Machine-learning estimates, not calculations

hexagonal Sc5Si3 (0001) deposited on WC-type ZrTe (11-20)
functional: surrogate r²SCAN+rVV10
work of separation W_sep: 2.19 J/m²